Surrogate-model predictions

Im-3m Nb(110) on Pnnm CaCl2(110) / ML-predicted r2SCAN+rVV10 (remark: this method failed a lab check: work of separation) / work of separation: 0.68 J/m²
perovskite Ti₃AlC(110) on cubic ZnGa₂O₄(110) / ML-predicted r2SCAN+rVV10 (remark: this method failed a lab check: work of separation) / work of separation: 3.52 J/m²
R-3 NiTiO3(0001) on P-3m1 CaMg2As2(0001) / ML-predicted r2SCAN+rVV10 / work of separation: 1.61 J/m²
La(111) deposited on BaWO₄(101) (scheelite structure) / ML-predicted r2SCAN+rVV10 (remark: this method failed a lab check: a work of adhesion's change between two substrates) / work of separation: 0.86 J/m²
Fd-3m SrPd2(111) on P-6m2 WC(10-10) / ML-predicted r2SCAN+rVV10 / work of separation: 2.69 J/m²
delafossite PtCoO₂(0001) on ZrSi2-type HfGe₂(021) / ML-predicted r2SCAN+rVV10 / work of separation: 4.83 J/m²
P-3m1 CaMg2As2(0001) on P-3m1 BaMg2Sb2(0001) / ML-predicted r2SCAN+rVV10 / work of separation: 0.87 J/m²
Cr(110) deposited on Li₂SiO₃(100) (lithium metasilicate structure) / ML-predicted r2SCAN+rVV10 (remark: this method failed a lab check: a work of adhesion's change between two substrates) / work of separation: 0.73 J/m²